Approximate values from a learned model for materials that may not exist (not simulated directly):

ML-DFT-r2SCAN gives MgAl$_{4}$SiP$_{6}$ [#4] (temperature: 300) an isotope-pure κ$_{ph}$ at T = 300 K, averaged over directions (BTE, r2SCAN) of 40 W/m-K.
ML-r²SCAN+rVV10 predicts that CsGa5Te8 [I-4m2] has an isotope-pure κ$_{ph}$ at T = 300 K, averaged over directions (BTE, r2SCAN) of 1.41 W/m-K.
ML-r²SCAN+U gives Y$_{2}$CuGeO$_{6}$ [#14] (at 300 K) a lattice thermal conductivity κ$_{l}$ in the absence of isotopic disorder of 5.3 W/m-K.
ML-DFT-r2SCAN predicts that Na4CaMg2Si2N6 [P21] (at 300 K) has a lattice thermal conductivity κ$_{l}$ in the absence of isotopic disorder of 5.4 W/m-K.
ML-DFT-r2SCAN gives KSrC3O3N3 [C2/c] (at 300 K) a lattice thermal conductivity κ$_{l}$ in the absence of isotopic disorder of 1.29 W/m-K.
ML-r²SCAN+rVV10 predicts that Pb2Bi2Te5 [P-3m1] (at 300 K) has a lattice thermal conductivity κ$_{l}$ in the absence of isotopic disorder of 1.11 W/m-K.
ML-DFT-r2SCAN gives C$_{8}$H$_{6}$BrN$_{3}$O$_{2}$ [#2] an isotope-pure κ$_{ph}$ at T = 300 K, averaged over directions (BTE, r2SCAN) of 1.55 W/m-K.
ML-DFT-r2SCAN predicts that RbAlO$_{2}$ (rubidium aluminate) [#92] (at 300 K) has a lattice thermal conductivity κ$_{l}$ in the absence of isotopic disorder of 2.37 W/m-K.
ML-DFT-r2SCAN predicts that Pr2PdO4 [P4/ncc] has an isotope-pure κ$_{ph}$ at T = 300 K, averaged over directions (BTE, r2SCAN) of 7.6 W/m-K.
ML-DFT-r2SCAN gives NaRhP2O7 [P21] (at 300 K) a lattice thermal conductivity κ$_{l}$ in the absence of isotopic disorder of 2.74 W/m-K.
ML-DFT-r2SCAN gives BeGaAsTe [#160] (temperature: 300) an isotope-pure κ$_{ph}$ at T = 300 K, averaged over directions (BTE, r2SCAN) of 48 W/m-K.
ML-DFT-r2SCAN gives HfNd$_{3}$MgSb$_{3}$O$_{14}$ [#166] (temperature: 300) an isotope-pure κ$_{ph}$ at T = 300 K, averaged over directions (BTE, r2SCAN) of 2.58 W/m-K.